lanthanum yttrium gallium oxide (La6YGaO12) (Cm) / ML-PBE0 / static k value: 17
HfBe4PbCO9 (P6_3mc) / ML-PBEsol+U / static k value: 25
sodium magnesium sulfide (Na2MgS2) (Ibam) / ML-DFT (r2SCAN) / static k value: 9
lanthanum neodymium tantalum oxide (LaNdTa4O13) (P-1) / ML-DFT (r2SCAN) / static k value: 29
CdH2P2O7 (C2/c) / ML-hybrid DFT (HSE06) / static k value: 6.2
SrMg2TiTaN5 (Cc) / ML-hybrid DFT (HSE06) / static k value: 13
NaYMgWN4 (I-4) / ML-DFT (r2SCAN) / static k value: 13
CsY3Sb4H4Au4 (I-43d) / ML-r²SCAN and r²SCAN+rVV10 / static k value: 24
Ba2Sr2MnPb2O10 (P2_1) / ML-r²SCAN+U+rVV10, with HSE06's ε∞ / static k value: 23
W3O4S2 (P-6m2) / ML-r²SCAN and r²SCAN+rVV10 / static k value: 10
strontium calcium zirconium oxide (SrCa2Zr3O9) (C2/m) / ML-DFT (r2SCAN) / static k value: 43
Cu6Sn4SeO11 (P2_1/m) / ML-DFT (r2SCAN) / static k value: 11
Sr3Ga10TiO20 (C2/m) / ML-r²SCAN+U and HSE06 / static k value: 18
ZnCd2Ge3Sb3As3 (P-1) / ML-r²SCAN and r²SCAN+rVV10 / static k value: 19
copper palladium zirconium oxide (Cu2PdZrO6) (Pmma) / ML-r²SCAN+U and HSE06 / static k value: 17
lanthanum iron bismuth oxide (La3Fe3Bi2O12) (P6_3cm) / ML-PBE0 / static k value: 22
Gd7ScW12O48 (R3) / ML-hybrid DFT (HSE06) / static k value: 5.9
CsSmCdSe3 (Cmcm) / ML-hybrid DFT (HSE06) / static k value: 12
RbBa3ZnH9 (P2221) / ML-DFT (r2SCAN) / static k value: 11
Cu2CdSiTe4 (Pc) / ML-r²SCAN and r²SCAN+rVV10 / static k value: 12
gadolinium zirconium oxide (Gd2Zr4O11) (C2/c) / ML-r²SCAN and HSE06 / static k value: 20
Cd4Ni3Si3O12Se (P-43n) / ML-DFT (r2SCAN) / static k value: 8
La2MgO2Se2 (P-4m2) / ML-DFT (r2SCAN) / static k value: 16
NbSeO4 (I4_1md) / ML-r²SCAN+U, with HSE06's ε∞ / static k value: 31